Machine-learning estimates, not calculations

Within ML-predicted HSE06, the 1NN complex of a single H interstitial with one I atom in place of a host O atom in θ-Al2O3 (remark: shallow levels aren't counted) is found to have a thermodynamic +2/0 level above the valence band of 3.72 eV.